| Crystal | Space group | System | Functional | Remark | Result |
|---|---|---|---|---|---|
| Bi2SeS2 | R3m | Bi on S's site, in the growth that favours it most | ML-r²SCAN+rVV10 with HSE06 band edges | further charges may be stable | formation energy ΔE<sub>f</sub> with the Fermi level at the center of the bandgap 0.61 eV |
| B2 S6 Zn1 | Pbcn, no. 60 | lithium replacing zinc, under the most favorable growth conditions for the defect | ML-r²SCAN with HSE06 band edges | further charges may be stable | formation energy ΔE<sub>f</sub> with the Fermi level at the center of the bandgap -0.23 eV |
| MgSc<sub>2</sub>Ta<sub>2</sub>Ga<sub>3</sub>N<sub>9</sub> | P2<sub>1</sub> | magnesium-site molybdenum, at the chemical potential limit most favorable to the defect | ML-r²SCAN with HSE06 band edges | further charges may be stable | formation energy ΔE<sub>f</sub> with the Fermi level at the center of the bandgap 1.14 eV |
| AlAs | F-43m | arsenic vacancy, at the chemical potential limit most favorable to the defect | ML-r²SCAN with HSE06 band edges | further charges may be stable | formation energy ΔE<sub>f</sub> with the Fermi level at the center of the bandgap 3.07 eV |
| Ho2SeS2 | C2/c | Se vacancy, in the growth that favours it most | ML-r²SCAN with HSE06 band edges | further charges may be stable | formation energy ΔE<sub>f</sub> with the Fermi level at the center of the bandgap 1.18 eV |
| CaTiO<sub>3</sub> | Pnma | hydrogen interstitial defect | an ML model of the study of a defect (r²SCAN, against HSE06's band edges) | further charges may be stable | defect formation enthalpy at mid-gap E<sub>F</sub> under the growth conditions most favourable to the defect 0.11 eV |
| BiMgVO<sub>5</sub> | P2<sub>1</sub>/c | vanadium-site molybdenum, at the chemical potential limit most favorable to the defect | ML-r²SCAN with HSE06 band edges | further charges may be stable | formation energy ΔE<sub>f</sub> with the Fermi level at the center of the bandgap -0.45 eV |
| H<sub>18</sub>C<sub>21</sub>S<sub>7</sub>N<sub>8</sub>O<sub>13</sub> | Pna2<sub>1</sub> | nitrogen self-interstitial, at the chemical potential limit most favorable to the defect | ML-r²SCAN with HSE06 band edges | further charges may be stable | formation energy ΔE<sub>f</sub> with the Fermi level at the center of the bandgap 2.72 eV |
| RbBr<sub>6</sub>Cl | P1 | chlorine-site oxygen, at the chemical potential limit most favorable to the defect | ML-r²SCAN+rVV10 with HSE06 band edges | further charges may be stable | formation energy ΔE<sub>f</sub> with the Fermi level at the center of the bandgap 1.29 eV |
| ordered Hg<sub>0.4</sub>Zn<sub>0.6</sub>Te | Cmc2<sub>1</sub> | zinc-on-mercury antisite, at the chemical potential limit most favorable to the defect | ML-r²SCAN+rVV10 with HSE06 band edges | further charges may be stable | formation energy ΔE<sub>f</sub> with the Fermi level at the center of the bandgap -0.02 eV |
| ordered MgTe<sub>0.5</sub>Se<sub>0.5</sub> | P3m1 | hydrogen interstitial defect, at the chemical potential limit most favorable to the defect | ML-r²SCAN+rVV10 with HSE06 band edges | further charges may be stable | formation energy ΔE<sub>f</sub> with the Fermi level at the center of the bandgap 1.77 eV |
| Li<sub>2</sub>MgPtTi<sub>2</sub>O<sub>8</sub> | P4<sub>3</sub>2<sub>1</sub>2 | platinum-on-lithium antisite, at the chemical potential limit most favorable to the defect | ML-r²SCAN with HSE06 band edges | further charges may be stable | formation energy ΔE<sub>f</sub> with the Fermi level at the center of the bandgap 2.20 eV |
| Y<sub>2</sub>Si<sub>2</sub>O<sub>7</sub> | C2/m | yttrium self-interstitial, at the chemical potential limit most favorable to the defect | ML-r²SCAN with HSE06 band edges | further charges may be stable | formation energy ΔE<sub>f</sub> with the Fermi level at the center of the bandgap 1.80 eV |
| HgTiO<sub>3</sub> | P1 | titanium-site platinum | an ML model of the study of a defect (r²SCAN, against HSE06's band edges) | further charges may be stable | defect formation enthalpy at mid-gap E<sub>F</sub> under the growth conditions most favourable to the defect 0.41 eV |
| Ra<sub>2</sub>TiO<sub>3</sub>F<sub>2</sub> | P4/nmm | radium-site potassium, at the chemical potential limit most favorable to the defect | ML-r²SCAN with HSE06 band edges | further charges may be stable | formation energy ΔE<sub>f</sub> with the Fermi level at the center of the bandgap -0.26 eV |
| La<sub>3</sub>SnO<sub>6</sub> | R-3 | potassium interstitial defect | an ML model of the study of a defect (r²SCAN, against HSE06's band edges, with one trapped carrier's self-interaction removed) | further charges may be stable | defect formation enthalpy at mid-gap E<sub>F</sub> under the growth conditions most favourable to the defect 1.69 eV |
| Ag<sub>3</sub>Cu<sub>3</sub>P<sub>2</sub>S<sub>8</sub> | P1 | nitrogen interstitial defect | an ML model of the study of a defect (r²SCAN, against HSE06's band edges) | further charges may be stable | defect formation enthalpy at mid-gap E<sub>F</sub> under the growth conditions most favourable to the defect 2.89 eV |
| CaMgGe | Pnma | magnesium self-interstitial, at the chemical potential limit most favorable to the defect | ML-r²SCAN with HSE06 band edges | further charges may be stable | formation energy ΔE<sub>f</sub> with the Fermi level at the center of the bandgap 2.99 eV |
| Ag2Ga2Se3S | C2 | N on S's site, in the growth that favours it most | ML-r²SCAN with HSE06 band edges | further charges may be stable | formation energy ΔE<sub>f</sub> with the Fermi level at the center of the bandgap 2.35 eV |
| chalcopyrite AgInTe<sub>2</sub> | - | indium self-interstitial, at the chemical potential limit most favorable to the defect | ML-r²SCAN with HSE06 band edges | further charges may be stable | formation energy ΔE<sub>f</sub> with the Fermi level at the center of the bandgap 1.65 eV |
| TiS<sub>2</sub> | R-3m | hydrogen interstitial defect | an ML model of the study of a defect (r²SCAN+rVV10, against HSE06's band edges) | further charges may be stable | defect formation enthalpy at mid-gap E<sub>F</sub> under the growth conditions most favourable to the defect 0.76 eV |
| AgZnInTe<sub>3</sub> | Cm | silver vacancy, at the chemical potential limit most favorable to the defect | ML-r²SCAN+rVV10 with HSE06 band edges | further charges may be stable | formation energy ΔE<sub>f</sub> with the Fermi level at the center of the bandgap 0.01 eV |
| enargite-type Cu<sub>3</sub>SbS<sub>4</sub> | - | sulfur-on-antimony antisite, at the chemical potential limit most favorable to the defect | ML-r²SCAN with HSE06 band edges | further charges may be stable | formation energy ΔE<sub>f</sub> with the Fermi level at the center of the bandgap 1.54 eV |
| SrMg(CO<sub>3</sub>)<sub>2</sub> | R-3c | magnesium-site aluminum, at the chemical potential limit most favorable to the defect | ML-r²SCAN with HSE06 band edges | further charges may be stable | formation energy ΔE<sub>f</sub> with the Fermi level at the center of the bandgap 0.68 eV |
| HgCd2O3 | R-3m | Ac on Hg's site | an ML model of the study of a defect (r²SCAN, against HSE06's band edges) | further charges may be stable | defect formation enthalpy at mid-gap E<sub>F</sub> under the growth conditions most favourable to the defect 1.70 eV |
| CsTiPSe<sub>5</sub> | P-1 | selenium-on-titanium antisite, at the chemical potential limit most favorable to the defect | ML-r²SCAN+rVV10 with HSE06 band edges | further charges may be stable | formation energy ΔE<sub>f</sub> with the Fermi level at the center of the bandgap 0.84 eV |
| calciotantite (CaTa<sub>4</sub>O<sub>11</sub>) | - | lithium interstitial defect | an ML model of the study of a defect (r²SCAN, against HSE06's band edges) | further charges may be stable | defect formation enthalpy at mid-gap E<sub>F</sub> under the growth conditions most favourable to the defect -0.90 eV |
| CaZrAs2O8 | I-4m2 | Li on Ca's site, in the growth that favours it most | ML-r²SCAN with HSE06 band edges | further charges may be stable | formation energy ΔE<sub>f</sub> with the Fermi level at the center of the bandgap 0.42 eV |
| ordered Mg<sub>0.75</sub>Zn<sub>0.25</sub>Te | P-43m | tellurium vacancy, at the chemical potential limit most favorable to the defect | ML-r²SCAN+rVV10 with HSE06 band edges | further charges may be stable | formation energy ΔE<sub>f</sub> with the Fermi level at the center of the bandgap 2.78 eV |
| CaSiP<sub>2</sub> | P4<sub>1</sub>2<sub>1</sub>2 | silicon-site aluminum | an ML model of the study of a defect (r²SCAN, against HSE06's band edges) | further charges may be stable | defect formation enthalpy at mid-gap E<sub>F</sub> under the growth conditions most favourable to the defect 0.62 eV |
| MgAl2Se4 | R-3m | F on Se's site, in the growth that favours it most | ML-r²SCAN+rVV10 with HSE06 band edges | further charges may be stable | formation energy ΔE<sub>f</sub> with the Fermi level at the center of the bandgap 0.96 eV |
| Sb<sub>2</sub>Te<sub>2</sub>Se | R-3m | tellurium-site bromine | an ML model of the study of a defect (r²SCAN+rVV10, against HSE06's band edges) | further charges may be stable | defect formation enthalpy at mid-gap E<sub>F</sub> under the growth conditions most favourable to the defect 0.60 eV |